amorphous Si52Al41Sr7 oxide / an ML model of a learned potential / density 2.6 g/cm³
glassy Ge$_{21}$Te$_{11}$Se$_{68}$ / an ML model of a learned potential / density 4.2 g/cm³